{"compound": "TiO2", "space_group": "Ibam", "system": "neutral O vacancy, O-rich", "method": "ML-DFT-r2SCAN", "defect formation enthalpy ΔH_f [eV]": 5.67}
{"compound": "NaYCaWO6", "space_group": "P21", "system": "neutral O vacancy, O-rich", "method": "ML-DFT-r2SCAN", "defect formation enthalpy ΔH_f [eV]": 6.08}
{"compound": "A15 Nb3In", "system": "neutral missing Nb atom, Nb-rich", "method": "ML-DFT-r2SCAN", "defect formation enthalpy ΔH_f [eV]": 1.85}
{"compound": "BiTa7O19", "space_group": "P6322", "system": "neutral missing O atom, O-rich", "method": "ML-DFT-r2SCAN", "defect formation enthalpy ΔH_f [eV]": 4.57}